monolayer PtSe2 on Ga(010) by ML-r2SCAN+rVV10 -> work of adhesion W_adh for rigid separation 0.87 J/m2
monoclinic CuCd₂AlSe₂S₂ (space group Cm, #8) by ML-r2SCAN+rVV10 -> effective hole mass 0.93 m₀
orthorhombic NiWO₃ (space group Pnma, #62) by ML-r2SCAN+U -> effective hole mass 2.92 m₀
tetragonal Y₂Rh₄TaIn₃ (space group P4̄m2, #115) by ML-DFT (r2SCAN) -> modulus of rigidity 26.7 GPa
K2Li2CeTe4 (space group C2/m) by ML-r2SCAN+rVV10 -> effective hole mass 1.54 m₀
Lu6ThPdGe2Si10 (space group Pm) by ML-DFT (r2SCAN) -> ħω_p 3.36 eV
LaScO₃/La₀.₅Bi₀.₅LuO₃ heterostructure, strained to LaLuO₃ (001) by an ML model of a dielectric-dependent hybrid + SOC (remark: this method failed a lab check) -> valence band offset of LaScO₃ with respect to La₀.₅Bi₀.₅LuO₃ -0.70 eV
orthorhombic ordered Cs₀.₅Li₀.₅I (space group Cmc2₁, #36) by ML-DFT (r2SCAN) -> modulus of rigidity 5.0 GPa